According to ML-r²SCAN, La₂Rh₃FeSb₄ (#115) has an ωp of 2.45 eV.
At the ML-r²SCAN level, GaBi₂O₄Br (#123) shows a me* of 0.265 m0.
According to ML-r²SCAN, 6H-Ba₃HoRu₂O₉ has a me* of 6.9 m0.
At the ML model of the study of adsorption in HSE06+D4 (starting from r2SCAN+rVV10's structures) level, ZrScFeSn₂ (1 1 2) (#2) shows a ΔE_O* (HSE06+D4) of -2.27 eV.